Estimated by a model fitted to DFT

{"formula": "P4/mmm CoPt(001)/I4₁md TaP(103) stack", "xc": "estimated r2SCAN+rVV10", "work of separation W_sep [J m⁻²]": 4.12}
{"formula": "Fm-3m Al(111) on I4/mcm TiSb2(112)", "xc": "estimated r2SCAN+rVV10", "work of separation W_sep [J m⁻²]": 1.58}
{"formula": "I4/mcm Mo₂B(001)/I4/mmm In(001) stack", "xc": "estimated r2SCAN+rVV10", "work of separation W_sep [J m⁻²]": 2.54}
{"formula": "R3̄c Ni₃C(011̄2)/R3̄m KErTe₂(101̄4) stack", "xc": "estimated r2SCAN+rVV10", "remark": "this method failed a lab check: work of separation", "work of separation W_sep [J m⁻²]": 1.87}
{"formula": "Pm3̄m Fe₄N(111)/P3̄m1 ZrTe₂(0001) stack", "xc": "estimated r2SCAN+rVV10", "work of separation W_sep [J m⁻²]": 1.44}
{"formula": "Fm-3m TaC(100) on Fm-3m Co2FeAl(100)", "xc": "estimated r2SCAN+rVV10", "work of separation W_sep [J m⁻²]": 3.16}
{"formula": "P6/mmm BaAg₅(112̄1)/Pnma HfSi(210) stack", "xc": "estimated r2SCAN+rVV10", "work of separation W_sep [J m⁻²]": 1.82}
{"formula": "Fd3̄m Ca₂Nb₂O₇(110)/I4₁/amd TiO₂(101) stack", "xc": "estimated r2SCAN+rVV10", "work of separation W_sep [J m⁻²]": 1.02}
{"formula": "Fd-3m NdMg2(110) on Pa-3 PtAs2(110)", "xc": "estimated r2SCAN+rVV10", "remark": "this method failed a lab check: work of separation", "work of separation W_sep [J m⁻²]": 2.84}
{"formula": "R3̄c LaCuO₃(112̄0)/Pnma YScO₃(100) stack", "xc": "estimated r2SCAN+rVV10", "remark": "this method failed a lab check: work of separation", "work of separation W_sep [J m⁻²]": 2.66}
{"formula": "P6₃mc PbI₂(0001) [4H polytype]/Fm3̄m NaCl(110) stack", "xc": "estimated r2SCAN+rVV10", "work of separation W_sep [J m⁻²]": 0.21}
{"formula": "C2/m TaAs₂(101̄)/Cmcm SrSn(010) stack", "xc": "estimated r2SCAN+rVV10", "work of separation W_sep [J m⁻²]": 1.11}
{"formula": "Zn(0001) on a rock salt-type HfC(110) substrate", "xc": "estimated r2SCAN+rVV10", "remark": "this method has passed no lab check, and failed one on pairs that react", "work of separation W_sep [J m⁻²]": 3.09}
{"formula": "Pnma Pt₂Ge₃(001)/P6₃/mmc Ru(101̄0) stack", "xc": "estimated r2SCAN+rVV10", "work of separation W_sep [J m⁻²]": 3.5}
{"formula": "I4/mmm In(101)/I4/mmm Rb₂HgO₂(001) stack", "xc": "estimated r2SCAN+rVV10", "remark": "this method failed a lab check: work of separation", "work of separation W_sep [J m⁻²]": 0.28}
{"formula": "C2/m NbTe2(10-1) on Fm-3m LaN(100)", "xc": "estimated r2SCAN+rVV10", "remark": "this method failed a lab check: work of separation", "work of separation W_sep [J m⁻²]": 0.61}
{"formula": "Na(110) on Ti2N(110) (anti-rutile structure)", "xc": "estimated r2SCAN+rVV10", "remark": "this method has passed no lab check, and failed one on pairs that react", "work of separation W_sep [J m⁻²]": 1.16}
{"formula": "C2/m CuAl(001) on P-3m1 SrZn2P2(0001)", "xc": "estimated r2SCAN+rVV10", "remark": "this method failed a lab check: work of separation", "work of separation W_sep [J m⁻²]": 1.63}
{"formula": "Pm3̄m FeNi₃(100)/R3̄c IrF₃(101̄4) stack", "xc": "estimated r2SCAN+rVV10", "remark": "this method failed a lab check: work of separation", "work of separation W_sep [J m⁻²]": 3.24}
{"formula": "Mg(0001) on a C(0001) (graphite type) substrate", "xc": "estimated r2SCAN+rVV10", "remark": "this method failed its lab check", "work of separation W_sep [J m⁻²]": 0.27}
{"formula": "Cmcm NiB(010) on I-4 Cu2ZnGeTe4(100)", "xc": "estimated r2SCAN+rVV10", "remark": "this method failed a lab check: work of separation", "work of separation W_sep [J m⁻²]": 1.25}
{"formula": "P6₃mc CdBr₂(0001) [4H polytype]/P6₃/mmc K₃Sb(0001) stack", "xc": "estimated r2SCAN+rVV10", "work of separation W_sep [J m⁻²]": 0.3}
{"formula": "Fm3̄m CoSi₂(111)/F4̄3m BeSe(111)A stack", "xc": "estimated r2SCAN+rVV10", "remark": "this method failed a lab check: work of separation", "work of separation W_sep [J m⁻²]": 1.15}
{"formula": "P4/nmm Ta₂Se(001)/Fm3̄m NaF(100) stack", "xc": "estimated r2SCAN+rVV10", "remark": "this method failed a lab check: work of separation", "work of separation W_sep [J m⁻²]": 0.27}